Approximate values from a learned model for materials that may not exist.

TaIrSb (Pnma)
functional: ML-r²SCAN
phonon-limited resistivity at 300 K: 127 μΩ cm

CeFeBiH2IBr8 (P-1)
functional: ML-r2SCAN+rVV10
formation energy: -0.96 eV/atom

Zr3IrAl3Ge2 (P-62m)
functional: ML-r²SCAN
plasma frequency: 2.85 eV

Ba6As2NF3 (C2/m)
functional: ML-r2SCAN+rVV10
hole mass: 3.16 m_e

La4InH6 (I-4m2)
functional: ML-r²SCAN
formation energy: -0.65 eV/atom

cubic Rb2Se(111)/β-Ba2TiO4(001) interface
functional: ML-r2SCAN+rVV10
remark: this method failed a lab check
work of separation: 0.56 J/m²

bilayer of NbFeTe3
functional: ML-r2SCAN+rVV10
remark: this method failed a lab check
work of separation: 0.336 J/m²

AuSbS2 (P-1), N on S's site, in the growth that favours it most
functional: ML-r2SCAN with HSE06 band edges
remark: further charges may be stable
formation energy with Fermi level in mid gap: 2.83 eV

Sr4SiN4 (P21), Zr on Si's site
functional: ML-r2SCAN with HSE06 band edges
remark: further charges may be stable
transition level above valence band (+1/0): 0.32 eV

TaC(100)–SnS monolayer interface
functional: ML-r2SCAN+rVV10
unrelaxed work of separation: 0.83 J/m²

Zr (P6_3/mmc), dilute-limit Ca incorporation
functional: ML-r²SCAN
heat of solution from its element: 1.10 eV

InP/In0.4375Ga0.5625As0.8125P0.1875 heterostructure on GaAs(001)
functional: ML-HSE06+SOC
remark: this method failed a lab check
electron barrier from the first layer into the second: -0.08 eV

AlN (P6_3mc), Si_N center
functional: ML-r2SCAN with HSE06 band edges
remark: further charges may be stable
transition level above valence band (+1/0): 2.23 eV

Ba2InNiO6 (P2_1/c)
functional: ML-r2SCAN+U and HSE06
static dielectric constant: 22.9

film of Cu(111) on HfC(110)
functional: ML-r2SCAN+rVV10
remark: this method failed a lab check
work of separation: 3.67 J/m²

Zr0.8Al0.2O1.9 glass
functional: ML-r²SCAN
remark: a learned potential made the glass
static dielectric constant: 21.1